Surrogate-model predictions:

Calculations on Ti3Ge2Pt3O16 (C2/c) with ML-r2SCAN, without spin-orbit coupling, averaged at 300 K, over all directions yield an avg. m_h* of 3.0 m0.
Calculations on Mg7NaNb15O45 (P2_12_12_1) with ML-DFT (r2SCAN) yield a valence-band hole effective mass of 10 m0.
With ML-DFT (r2SCAN), we obtain for AgO8PrS2 (P-1) a valence-band hole effective mass of 8 m0.
With ML-DFT (r2SCAN), we obtain for MoO4Pr (P2_1/c) a valence-band hole effective mass of 6 m0.
Calculations on O4ScTa (P2_1/c) with ML-DFT (r2SCAN) yield a valence-band hole effective mass of 2.2 m0.
With ML-r2SCAN+rVV10, we obtain for Br6Cl2Os (P2_1/c) a valence-band hole effective mass of 2.8 m0.
Calculations on CaNb4O17Ti3 (Cmcm) with ML-DFT (r2SCAN) yield a valence-band hole effective mass of 3 m0.
Calculations on AgBr5Cs6 (C2/m) with ML-r2SCAN+rVV10 yield a valence-band hole effective mass of 13 m0.